| Formula | Symmetry | System | Functional | Remark | Result |
|---|---|---|---|---|---|
| ZnOs2W | Fm-3m | (311) facet | ML-r²SCAN | - | WF 4.53 eV |
| C3H14N2O11S2U | P2/c | - | ML-r2SCAN+rVV10 | without LO-TO splitting | highest phonon wavenumber at q = 0 (without LO–TO splitting) 3512 cm⁻¹ |